Q: What does ML-r2SCAN shifted to the HSE06 gap with spin–orbit coupling give for AgTlBeBr4 in P-1?
A: The direct absorption onset at α = 1 μm⁻¹ is 4.1 eV.

Task: estimate the ML-r2SCAN+rVV10 shifted to the HSE06 gap result for Be18H10CuN4O4 in P-1.
Answer: direct absorption onset at α = 1 μm⁻¹ 2.6 eV